Machine-learning estimates for possibly hypothetical materials (not simulated directly):

We ran ML-DFT-r2SCAN on MgSc20P6Se6S9 (P-4m2) and found that its Drude plasma energy ħΩ_p is 3.7 eV.
When Ca6GaHf5 (Cmmm) is calculated with ML-DFT-r2SCAN, the Drude plasma energy ħΩ_p is 2.2 eV.